ML-r2SCAN+rVV10 gives a film of Co₂MnSn(111) (Fm3̄m) on carbon(111) (Fd3̄m) (remark: this method failed a lab check) a work of separation of 5.4 J/m².
ML-r2SCAN+rVV10 predicts that gallium selenide monolayer on a titanium disulfide electrode has a unrelaxed work of separation of 0.2 J/m².
ML-DFT (r2SCAN) gives K3InSb2 (C2/m) (temperature: 300) a mean lattice thermal conductivity with one isotope of each element at 300 K by the Boltzmann equation in r2SCAN of 0.5 W/(m K).
ML-DFT (r2SCAN) predicts that a (100)-oriented surface of BaRh (Pnma, no. 62) has a work function of 1.9 eV.